A fitted model's guesses for materials that may not exist (not simulated directly):

| Formula | Space group | System | Functional | Remark | Result |
|---|---|---|---|---|---|
| Zr2Ti3Al10Ga15Ni5(001) surface | P4/mmm | - | ML-DFT (r2SCAN) | - | workfunction 4.44 eV |
| Mg3Mn4Zn6In2Ag3 | P-6m2 | - | ML-DFT (r2SCAN) | - | formation energy per atom -0.05 eV per atom |
| TaGe2(0001) on CsHgF3(100) | - | - | ML-r2SCAN+rVV10 | this method failed a lab check | interfacial work of separation 2.41 J m⁻² |
| Cd0.125Mg0.875Se/Zn0.625Cd0.3125Mg0.0625Se heterojunction, (001) orientation, at the in-plane lattice constant of InP | - | - | ML-HSE06 + spin-orbit coupling | this method failed a lab check | VBM of Mg0.875Cd0.125Se relative to Zn0.625Cd0.3125Mg0.0625Se -0.68 eV |
| Cs3Ge2Br7 | I4/mmm | - | ML-r2SCAN+rVV10 | - | average electron effective mass 0.225 m_e |
| solid solution of indium in aluminum at a temperature of 650 K | - | - | ML-DFT (r2SCAN) | - | Gibbs free energy of grain boundary segregation -0.50 eV |
| KSrScPoO6 | F-43m | - | ML-DFT (r2SCAN) | - | estimated band-gap energy 1.83 eV |
| glassy As39Ta16S23O22 | - | - | ML-r2SCAN+D3 | a learned potential made the glass | form. energy -0.75 eV per atom |
| Hf6Mn8Cr6Si13 | Pm | - | ML-DFT (r2SCAN) | - | G 99 GPa |
| Ag2AuGaF6 | C2/m | neutral Au vacancy, Au-rich | ML-r2SCAN+rVV10 | - | defect formation enthalpy ΔHf 0.88 eV |
| FeP2O6 | C2/m | T = 300 K | ML-r2SCAN+U | - | lattice thermal conductivity κl in the absence of isotopic disorder 4.3 W/m·K |
| NiAl(110) on CaSnO3(001) (orthorhombic perovskite structure) | - | - | ML-r2SCAN+rVV10 with HSE06 band edges | - | n-type SBH 0.45 eV |
| SrGeF4 | P4/nmm | - | ML-r2SCAN+rVV10 | without LO-TO splitting | top zone-centre optical mode 518 1/cm |
| W2PdS6 | C2/m | W vacancy defect | ML-r2SCAN+rVV10 with HSE06 band edges | further charges may be stable | (+/0) defect level above the top of the valence band 0.07 eV |
| TiCoP | P-62m | (11-21) surface | ML-DFT (r2SCAN) | - | H adsorption energy (r2SCAN) -1.14 eV |
| SiC2N2O6F6 | P-3m1 | (0001) surface, from the bulk band edges | ML-hybrid DFT (HSE06) | - | ionization potential (IP) 9.45 eV |
| amorphous Cu76La14Ni10 | - | - | ML-DFT (r2SCAN) | a learned potential made the glass | mass density (ρ) 8.14 g/cm^3 |
| tetragonal Sr2CaWO6 | - | antisite Ca on the Sr sublattice | ML-r2SCAN with HSE06 band edges | further charges may be stable | (+/0) defect level above the top of the valence band 1.09 eV |
| Pb2WO5 | P21/c | - | ML-DFT (r2SCAN) | - | ion-clamped dielectric constant (r²SCAN) 4.64 |
| Ca3SnS4(211) surface | Pm-3m | from the bulk band edges | ML-hybrid DFT (HSE06) | - | ionization potential (IP) 3.62 eV |
| Ti3TaCo8 | R3m | - | ML-DFT (r2SCAN) | - | K0 195 GPa |
| P-421c Pd4S(001) on Fm-3m BaS(100), fit 2 | - | - | ML-r2SCAN+rVV10 | this method failed a lab check | interfacial work of separation 1.54 J m⁻² |
| bilayer Zr5As2S4 | - | - | ML-r2SCAN+rVV10 | this method failed a lab check | work of adhesion 0.378 J m⁻² |
| Sc2Pt/O-terminated diamond(111) stack | - | - | ML-r2SCAN with HSE06 band edges | this method failed a lab check | n-type SBH 3.89 eV |